Machine-learning estimates, not calculations

Task: estimate the ML-r2SCAN result for the Ni interstitial, q = +1 in Al2O3 (R-3c) (corundum).
Answer: migration barrier 2.08 eV

Q: What does ML-HSE06 give for an extra Hf atom between lattice sites with an interstitial Li atom as its nearest neighbour in monoclinic HfO2 (P21/c) (remark: shallow levels aren't counted)?
A: The transition level above valence band (-1/-2) is 5.55 eV.

Task: estimate the ML-estimated HSE06 result for a complex of Sb substituting for Ge and a Cu atom at an interstitial site in tetragonal GeO2.
Answer: binding energy in the neutral charge state 0.32 eV

Q: What does ML-HSE06 give for a complex of a Ge_Ga substitution and Ta at a Ga site in wurtzite GaN (remark: shallow levels aren't counted)?
A: The distance of the +3/+2 level below the conduction band is 1.16 eV.

Task: estimate the ML-predicted HSE06 result for one Cu atom in an interstitial position as a nearest neighbour of the Sc-on-Si substitution in alpha-quartz SiO2 (P3221) (remark: shallow levels aren't counted).
Answer: 0/-2 ionization level above the VBM 6.69 eV

Q: What does ML-HSE06 give for interstitial Na next to interstitial Na in diamond cubic Si (Fd-3m)?
A: The equilibrium binding energy at mid-gap is -0.36 eV.

Q: What does surrogate HSE06 give for interstitial Mn next to a N_i interstitial in m-ZrO2?
A: The binding energy of the -3 complex is 0.04 eV.

Q: What does ML-predicted HSE06 give for I migration by the vacancy mechanism in AlN (P63mc) (wurtzite, on N's site, paired with a vacancy of N, charge +1)?
A: The migration barrier is 5.23 eV.

Q: What does ML-estimated HSE06 give for the Be_Zn-N_S pair in zinc-blende ZnS (remark: shallow levels aren't counted)?
A: The transition level above valence band (0/-1) is 0.82 eV.

Task: estimate the surrogate r2SCAN result for Y_Zn bound to a nearest-neighbour Zn vacancy carrying total charge -1 in ZnO (wurtzite).
Answer: migration barrier 1.31 eV

Q: What does ML-estimated HSE06 give for a complex of an As_Ti substitution and a Lu_Sr substitution in antiferrodistortive SrTiO3?
A: The binding energy (positive if they attract) (As_Ti(-1) + Lu_Sr(+1) → As_Ti–Lu_Sr(0)) is -0.02 eV.

Q: What does ML-HSE06 give for Al on Ga's site next to B on Ga's site in β-Ga2O3?
A: The neutral binding energy is 0.01 eV.

Task: estimate the ML-estimated HSE06 result for interstitial O and the C_i defect side by side in C (Fd-3m).
Answer: binding energy (positive if they attract) (C_i(0) + O_i(-2) → C_i–O_i(-2)) 2.99 eV

Q: What does ML-HSE06 give for substitutional arsenic on the silicon sublattice paired with chlorine in place of one carbon atom in beta-SiC (remark: shallow levels aren't counted)?
A: The +1/0 transition level relative to the CBM (downward) is 0.06 eV.

Task: estimate the ML-estimated HSE06 result for interstitial F next to interstitial Li in diamond-cubic Ge.
Answer: binding energy for E_F pinned at the valence band's top 0.31 eV

Task: estimate the ML-estimated HSE06 result for an interstitial Cr atom as a nearest neighbour of an extra Ni atom between lattice sites in bulk hexagonal BN.
Answer: binding energy of the -1 complex 2.39 eV

Task: estimate the ML-predicted HSE06 result for the Mn_i defect and Ca at a site normally held by Mo side by side in 2H-MoS2 (P63/mmc) (remark: shallow levels aren't counted).
Answer: ε(+1/0) referenced to the valence band edge 0.14 eV

Task: estimate the ML-HSE06 result for Sb substituting for Zr as a nearest neighbour of substitutional Ga on the Hf site in Hf0.5Zr0.5O2 in hafnia's polar orthorhombic form, with Hf and Zr in alternate (001) planes.
Answer: charge-neutral pair binding energy 3.8 eV

Task: estimate the ML-HSE06 result for an extra Ni atom between lattice sites adjacent to a single P atom replacing O in rhombohedral LaAlO3 (R-3c) (remark: shallow levels aren't counted).
Answer: +1/0 thermodynamic level (from VBM) 2.59 eV

Q: What does estimated HSE06 give for a V_P vacancy paired with a Fe interstitial in zinc-blende InP (F-43m)?
A: The binding energy (positive if they attract) (Fermi level at the valence band's top) is -0.23 eV.

Task: estimate the ML-estimated HSE06 result for Ge on La's site next to N on O's site in hexagonal La2O3 (P-3m1) (remark: shallow levels aren't counted).
Answer: +6/+5 transition level relative to the CBM (downward) 4.24 eV

Q: What does ML-estimated HSE06 give for O substituting for As paired with Na substituting for Ga at nearest-neighbour distance in zinc-blende GaAs?
A: The binding energy (positive if they attract) (Na_Ga(-2) + O_As(+1) → Na_Ga–O_As(-1)) is 2.02 eV.

Task: estimate the ML-estimated HSE06 result for Ge on the Si site next to a N interstitial in zircon, ZrSiO4.
Answer: complex binding energy for total charge -3 -0.04 eV

Q: What does ML-HSE06 give for a nearest-neighbor pair of Y on the In site and Ca substituting for In in cubic In2O3?
A: The association energy for Ca_In(-1) + Y_In(0) → Ca_In–Y_In(-1) is 0.01 eV.